Surrogate-model predictions for possibly hypothetical materials (not calculations).

We ran ML-DFT (r2SCAN) on Y2ScAg3 (P4/mmm) and found that its shear modulus is 29.8 GPa.

When YNiRe4 (Cmcm, #63) is calculated with ML-DFT (r2SCAN), the shear modulus is 87 GPa.

We ran ML-DFT (r2SCAN) on Th2Ni (I4/mcm, #140) and found that its shear modulus is 22.3 GPa.

When K2Cu9CdNb6O26 (Pm) is calculated with ML-r²SCAN+U, the shear modulus is 56 GPa.